Estimates, from a fitted model

# ML-estimated bulk modulus [GPa]; ML-estimated formation enthalpy [eV/atom]; ML-estimated thermal conductivity [W/(m K)]
As4ClH4NO6 is 25.0 -1.0 1.42
In0.539Zr0.18Hf2.82Te4 is 68 -0.9 1.16
As2Mg10Ni3O18 is 155 -2.5 4.44
Ca2O is 41.1 -2.1 78
K2PtSe10 is 19.9 -0.45 0.77
C4MoNiTi2 is 252 -0.49 18.1
Co0.85Rh0.15Sb3 is 98 -0.19 7.6
CaP12Ru4 is 172 -0.63 7.5
Ge2O8SrZn3 is 91 -2.2 2.79
AgO2Y is 116 -2.5 6.7
La4N2OTe2 is 63 -2.2 2.22
NOSb is 27.8 -0.48 5.9
Y3AuS5.5O0.5 is 80 -1.9 1.37
GaLiO6Pb2 is 127 -1.5 3.96
Ta3Ge is 200 -0.24 11.6
Ce3S5 is 78 -2.4 1.54
IOPr2 is 55 -2.3 5.4
CCr2Pb is 129 0.01 13.3
Ir2La2O7 is 179 -2.3 3.16
Gd2C5 (space group P21/c) is 99 -0.23 13.6
AlSe2 is 22.5 -0.9 2.28
selenium(VI) fluoride is 6.9 -1.6 1.47
Cd2Si is 63 0.02 7.4
Ni5Te4I2O12 is 50.0 -1.1 2.40